Values estimated by a neural network for materials that may not exist (not first-principles results).

Within ML-r2SCAN with HSE06 band edges, a vacancy on the P sublattice (V_P) in CsNb(PO4)2 (C2/m) (remark: further charges may be stable) is found to have a (0/-1) defect level above the top of the valence band of 2.36 eV.